crystal	symmetry	theory	enthalpy of formation [eV per atom]
Hf3Ta3W10	R-3m	ML-DFT-r2SCAN	-0.1
Pd2MnF6	C2/m	ML-r2SCAN+U	-1.9
Cd2AgKCl6	C2/c	ML-r2SCAN+rVV10	-1.4
Ga5CaSi3	R-3m	ML-DFT-r2SCAN	-0.1